All results below come from a machine-learned surrogate that estimates what the named method would give; none is a calculation or measurement. Some random noise has been added.

The surrogate DFT-HSE06 result for the sequential binding energy (energy with which the preformed neutral cluster holds one further neutral interstitial) of the complex formed when interstitial Fe joins a vacancy whose nearest neighbours include four Mg in silicon is about 2.47 eV.
If surrogate DFT-HSE06 is used for the defect in diamond-cubic Ge (Fd-3m) made by adding the Ni interstitial to a vacant site bordered by four Mg in substitutional positions, the resulting incremental binding energy (separate cluster and interstitial minus the combined complex, all neutral) is 2.01 eV.
Our surrogate DFT-HSE06 estimate of the Eb for neutral pair from neutral constituents (> 0 is attractive) for a vanadium interstitial neighboring substitutional Be on the Si site in zinc-blende Si0.5Ge0.5 (atomically ordered alloy) is about 2.23 eV.
Within surrogate DFT-HSE06, the cumulative binding energy for a complex of one vacancy and one P and one S on adjoining lattice sites in diamond cubic silicon (Fd-3m) (remark: all defects neutral) comes to about 4.74 eV.
Entry for interstitial Ru attached to a complex of one vacancy and one Zn on adjoining lattice sites in silicon (remark: all defects neutral): surrogate DFT-HSE06 binding energy of the added interstitial = 3.5 eV.
Surrogate DFT-HSE06 | interstitial Al next to interstitial Mo in diamond cubic Si (Fd-3m) | E_bind (isolated defects minus complex) for neutral defects | about 1.1 eV
With exchange and correlation described by surrogate DFT-HSE06, the incremental interstitial binding energy for the complex formed when an extra Na atom between lattice sites joins a vacancy with four Se on neighbouring lattice sites in Si (remark: all defects neutral) is 2.2 eV.
Surrogate DFT-HSE06 sequential binding energy (energy with which the preformed neutral cluster holds one further neutral interstitial) for one Cl atom in an interstitial position bound to the Te4V complex in Ge: 0.94 eV.
The short answer is that the surrogate DFT-HSE06 binding energy (positive if they attract) (between neutral defects) for Li on Ge's site next to interstitial Nb in zinc-blende SiGe (F-43m, an ordered alloy) is 2.5 eV.
When the Wᵢ–Se_Ge pair in zinc-blende SiGe (an ordered alloy) is treated with surrogate DFT-HSE06, the binding energy Eb (neutral defects, energy cost of separating the pair) is 0.4 eV.
